Surrogate-model predictions

estimated HSE gives a S atom occupying an O lattice site next to an Al atom occupying a Hf lattice site in hafnium oxide (HfO<sub>2</sub>) (space group Pca2<sub>1</sub>, No. 29) (remark: shallow levels aren't counted) an E(+3/+1) - E<sub>VBM</sub> of 2.03 eV.
ML-predicted HSE predicts that an interstitial K atom next to a La atom occupying a Si lattice site in β-silicon nitride (space group P6<sub>3</sub>/m, No. 176) (remark: shallow levels aren't counted) has an E(0/−2) - E<sub>VBM</sub> of 5.31 eV.
surrogate HSE gives a vacancy of N next to a vacancy of N in wurtzite AlN (space group P63mc) (remark: shallow levels aren't counted) an E(+4/+3) - E<sub>VBM</sub> of 0.56 eV.
ML-predicted HSE predicts that an Y atom occupying a Si lattice site next to an Al atom occupying a Si lattice site in quartz (silica) (space group P3<sub>2</sub>21, No. 154) (remark: shallow levels aren't counted) has an E(+2/+1) - E<sub>VBM</sub> of 0.21 eV.
ML-predicted HSE gives a Ge-site vacancy next to a Zn atom occupying a Ge lattice site in rutile germanium dioxide (remark: shallow levels aren't counted) an E(0/−1) - E<sub>VBM</sub> of 1.27 eV.
surrogate HSE predicts that a Li atom occupying a Ti lattice site next to a Fe atom occupying a Ti lattice site in anatase (titanium dioxide) (remark: shallow levels aren't counted) has an E(−2/−3) - E<sub>VBM</sub> of 1.69 eV.
surrogate HSE predicts that a Ni atom occupying a Si lattice site next to an Al atom occupying a Si lattice site in hafnon (hafnium silicate) (remark: shallow levels aren't counted) has an E(+1/0) - E<sub>VBM</sub> of 0.67 eV.
ML-estimated HSE predicts that I on P's site next to Nb on Ga's site in zinc-blende GaP (space group F-43m) (remark: shallow levels aren't counted) has an E(+2/+1) - E<sub>VBM</sub> of 1.34 eV.
ML-HSE gives an interstitial Mn atom next to a B atom occupying a Ga lattice site in monoclinic gallium oxide (remark: shallow levels aren't counted) an E(+2/+1) - E<sub>VBM</sub> of 2.67 eV.
ML-predicted HSE gives an interstitial Mn atom next to substitutional Al in carbon (C) (space group Fd-3m, No. 227) (remark: shallow levels aren't counted) an E(+1/0) - E<sub>VBM</sub> of 3.06 eV.
ML-predicted HSE gives a P atom occupying a S lattice site next to an In atom occupying a Mo lattice site in 2H-molybdenum disulfide (remark: shallow levels aren't counted) an E(0/−1) - E<sub>VBM</sub> of 0.21 eV.
estimated HSE predicts that Mg on Ca's site next to Nb on Ca's site in CaF2 (space group Fm-3m) (remark: shallow levels aren't counted) has an E(+2/+1) - E<sub>VBM</sub> of 4.31 eV.